Surrogate-model predictions

| Crystal | Space group | System | Method | Result |
|---|---|---|---|---|
| germanium | - | Sb atom at an interstitial site in the -1 charge state | ML-estimated r2SCAN | diffusion barrier 0.94 eV |
| SiC | P63mc | Zn migration by the vacancy mechanism, 4H, on C's site, paired with a vacancy of C, charge +2 | ML-r2SCAN | diffusion barrier 4.47 eV |
| ZnTe | F-43m | interstitial Hf in the +1 charge state, zinc-blende | ML-predicted r2SCAN | rate-limiting migration barrier 1.53 eV |
| ZrSiO4 | I41/amd | Sn on interstitial sites, q = +4, zircon-type | surrogate r2SCAN | migration barrier 1.3 eV |
| Hf0.5Zr0.5O2 in hafnia's polar orthorhombic form, with Hf and Zr in alternate (001) planes | - | Mn atom at an interstitial site, q = +3 | surrogate HSE06 | hopping barrier for long-range diffusion 2.47 eV |
| YF3 | Pnma | Br_i [+1], orthorhombic | ML-predicted HSE06 | migration barrier 1.04 eV |
| tetragonal ZrO2 | - | Ge(i) in charge state +2 | surrogate HSE06 | hopping barrier for long-range diffusion 1.77 eV |
| GeO2 | P3121 | migration of interstitial nitrogen, α-quartz, charge -3 | ML-predicted HSE06 | activation energy for migration 1.47 eV |
| SnO2 | P42/mnm | Pd_i(+4), rutile | ML-estimated HSE06 | energy barrier for diffusion (excluding formation) 1.29 eV |
| Y3Al5O12 | Ia-3d | interstitially diffusing Be [+2], garnet | surrogate r2SCAN | activation energy for migration 0.77 eV |
| cuprite Cu2O | - | W interstitial in the +1 charge state | ML-predicted r2SCAN | diffusion barrier 1.16 eV |
| HfO2 | P21/c | interstitial Pd atom with charge +2, monoclinic | surrogate HSE06 | activation energy for migration 3.75 eV |
| Pt | Fm-3m | substitutional In on the Pt sublattice diffusing with a Pt vacancy, fcc | ML-estimated r2SCAN | energy barrier for diffusion (excluding formation) 1.59 eV |
| zinc-blende ZnSe | - | 0 state of Mn interstitial | surrogate HSE06 | migration barrier 0.53 eV |
| α-quartz SiO2 | - | interstitial P [0] | ML-predicted r2SCAN | migration barrier 1.07 eV |
| Al2O3 | C2/m | interstitially diffusing Nb, q = 0, θ-phase | ML-predicted r2SCAN | migration barrier 0.61 eV |
| Si | Fd-3m | C_int [-2], diamond-cubic | estimated r2SCAN | migration enthalpy 0.67 eV |
| CoSi2 | Fm-3m | Zn migration by the vacancy mechanism, fluorite-type, on Si's site, paired with a vacancy of Si | ML-r2SCAN | activation energy for migration 1.84 eV |
| GaN | - | Fe_Ga–V_Ga complex in charge state -2, wurtzite | surrogate r2SCAN | migration barrier 2.21 eV |
| AlAs | F-43m | Ru migration by the interstitial mechanism, zinc-blende, charge 0 | ML-estimated r2SCAN | migration barrier 1.11 eV |
| TiO2 | - | Co(i) in the +2 charge state, rutile | ML-predicted HSE06 | migration barrier 0.99 eV |
| fcc Cu | - | N_Cu bound to a nearest-neighbour Cu vacancy | estimated r2SCAN | migration energy 1.05 eV |
| InGaAs2 | P-4m2 | interstitial Mn atoms carrying total charge 0, ordered zinc-blende | estimated HSE06 | migration enthalpy 0.3 eV |
| bixbyite Sc2O3 | - | vacancy-mediated Cd_Sc (V_Sc partner) in charge state -4 | ML-predicted HSE06 | migration barrier 2.35 eV |